W2CrIr9 (P4/mmm) by ML-DFT-r2SCAN -> density 19 g/cm³
monoclinic ClInS₄Sb₂ (C2/m), substitutional N impurity at the S site (N_S), growth conditions most conducive to defect formation by ML-r²SCAN+rVV10 with HSE06 band edges (remark: further charges may be stable) -> formation energy with Fermi level at valence band top (charge -1) 3.3 eV
Hg6In5Bi (P312) by ML-DFT-r2SCAN -> formation energy with spin-orbit coupling 0.0 eV/atom
Ga12Si9Pd6Rh2 (Fmmm) by ML-DFT-r2SCAN -> daylight through a 10 nm film 18 %
rhombohedral Ni₁₁Sn₅Sr₃W (R3m) by ML-DFT-r2SCAN -> colour CIELAB (L*) 77
tetragonal Au₂Cl₄Zn (I-4) by ML-r²SCAN with spin–orbit coupling -> r2SCAN gap with the coupling 1.3 eV
orthorhombic GeSr₂Te₅Y (Cmc2₁) by ML-r²SCAN+rVV10 -> states at Fermi level 0.07 per eV per atom
monoclinic LuMoPd₄ (C2/c) by ML-r²SCAN+U -> vibrational free energy (50 K) 24 meV/atom
orthorhombic Al₂O₅Si (Pnnm), interstitial Ag (Agᵢ) by ML-r²SCAN, against HSE06's band edges -> defect's deepest level, from the nearer band edge 1.7 eV
tetragonal O₄PoZn₂ (P4₃22), antisite Zn on the Po sublattice (Zn_Po), growth conditions most conducive to defect formation by ML-r²SCAN with HSE06 band edges (remark: further charges may be stable) -> formation energy with Fermi level at valence band top (charge +1) 2.8 eV
hexagonal O₆Rb₄Zn₃ (P6₃mc) by ML-r²SCAN+U -> predicted gap slope with log volume -2.3 eV
orthorhombic Fe₂SiTa (Cmcm) by ML-DFT-r2SCAN -> resistivity times mean free path along best axis 19 ×10⁻¹⁶ Ω m²
tetragonal Au₂Y₃ (P4/mbm) by ML-DFT-PBEsol -> density 8.9 g/cm³
tetragonal Ba₃NiPt₆SbSn₂ (I4/mmm) by ML-DFT-r2SCAN -> reflectance (633 nm) 52 %
monoclinic InO₆Rb₃Y₂ (C2/m) by ML-r²SCAN shifted to the HSE06 gap -> birefringence at long wavelengths 0.06
monoclinic Al₃Cr₈ (C2/m) by ML-DFT-r2SCAN -> resistivity times mean free path 77 ×10⁻¹⁶ Ω m²